Zn4O(AsO4)2 (P21/c), interstitial H
functional: ML-r2SCAN with HSE06 band edges
remark: further charges may be stable
(+/0) level relative to the valence band maximum: 3.70 eV